Approximate values from a learned model for known or invented materials (not calculations).

We ran ML-DFT-HSE06 on Ba6DySc(BO3)6 (R-3) (remark: 4f levels left out) and found that its predicted band gap is 6.45 eV.

When KInAs3P (Cm) is calculated with ML-DFT-HSE06, the predicted band gap is 1.17 eV.

We ran ML-DFT-HSE06 on TiCrVAs6 (C2/m) and found that its predicted band gap is 0.00 eV.

When Sr8Al8Ni3Rh4Au (P-6m2) is calculated with ML-DFT-HSE06, the predicted band gap is 0.00 eV.

We ran ML-DFT-HSE06 on LiNbO3 (R3c) and found that its predicted band gap is 5.03 eV.

When CeCoRu (P4/mbm) is calculated with ML-DFT-HSE06, the predicted band gap is 0.00 eV.

When WSbLaO6 (Amm2) is calculated with ML-DFT-HSE06, the predicted band gap is 3.66 eV.

When Ca7BeMo8S8O48 (P312) is calculated with ML-HSEsol, the predicted band gap is 2.72 eV.

When La4Al2AgAu (P-6m2) is calculated with ML-DFT-HSE06, the predicted band gap is 0.00 eV.

When K6Na3Al2GaH18 (P1) is calculated with ML-DFT-HSE06, the predicted band gap is 4.29 eV.

When KAuBiF6 (Pc) is calculated with ML-DFT-HSE06, the predicted band gap is 2.81 eV.

We ran ML-DFT-HSE06 on Rb4Ta3NbO12 (P63) and found that its predicted band gap is 4.54 eV.